Surrogate-model predictions

monoclinic hafnium(IV) oxide [P2₁/c], silver–aluminum complex (Ag_Hf–Al_Hf) by ML-estimated HSE (remark: shallow levels aren't counted) => trap level Et − Ev (−/2−) 1.21 eV
rutile germanium(IV) oxide [P4₂/mnm], gallium interstitial migration, q = +3 by ML-HSE => migration barrier 0.32 eV
bulk 2H-moly disulfide [P6₃/mmc], vanadium interstitial migration, q = +2 by ML-estimated HSE => migration barrier 1.4 eV
4H-carborundum, fluorine–oxygen complex (F_C–O_C) by surrogate HSE (remark: shallow levels aren't counted) => trap level Et − Ev (5+/3+) 0.17 eV
2H-WS2 [P63/mmc], Se on S's site next to interstitial H by ML-predicted HSE (remark: shallow levels aren't counted) => trap level Et − Ev (+/−) 1.13 eV
wurtzite AlN [P63mc], Cl on N's site next to O on N's site by ML-predicted HSE (remark: shallow levels aren't counted) => trap level Et − Ev (3+/+) 3.8 eV
alpha-aluminum(III) oxide [R-3c], sulfur–cobalt complex (S_O–Coᵢ) by ML-estimated HSE => E_bind (Fermi level at the valence band maximum, positive = bound) -2.4 eV
gallium mononitride, zirconium interstitial migration, q = +4 by ML-predicted r²SCAN => migration barrier 1.69 eV
elemental rhodium, diffusion of the Be_Rh-V_Rh complex by ML-estimated r²SCAN => migration barrier 1.3 eV
alpha-quartz silicon(IV) oxide, phosphorus–vacancy complex (P_O–V_O) by ML-predicted HSE (remark: shallow levels aren't counted) => trap level Et − Ev (2+/+) 1.32 eV
rutile tin(IV) oxide, aluminum–yttrium complex (Al_Sn–Y_Sn) by surrogate HSE (remark: shallow levels aren't counted) => trap level Et − Ev (+/0) 0.41 eV
β-gallium sesquioxide [C2/m], hydrogen interstitial migration, q = -1 by surrogate r²SCAN => migration barrier 0.96 eV
diamond (carbon), indium–silicon complex (In_C–Si_C) by estimated HSE => E_bind (neutral defects, positive = bound) -1.01 eV
monoclinic ZrO2 [P21/c], Mg on Zr's site next to Se on O's site by ML-estimated HSE => E_bind (neutral defects, positive = bound) 2.67 eV
gallium monophosphide, oxygen–cobalt complex (O_P–Coᵢ) by ML-predicted HSE => E_bind ((O_P-Coᵢ)²⁺ formed from O_P⁺ + Coᵢ⁺, positive = bound) -0.11 eV
β-Si3N4 [P63/m], vacancy of Si next to interstitial Cr by surrogate HSE (remark: shallow levels aren't counted) => trap level Et − Ev (−/2−) 2.54 eV